Learned estimates of DFT results for possibly hypothetical materials (not calculations):

| compound | method | remark | work of separation per unit area [J/m^2] |
|---|---|---|---|
| I4/mmm K2HgO2 (001) covered by Fd-3m HfW2 (110) | ML-r2SCAN+rVV10 | this method failed a lab check | 3.52 |
| Pm-3m iron rhodium (111) covered by Im-3m tantalum (110) | ML-r2SCAN+rVV10 | this method failed a lab check | 5.07 |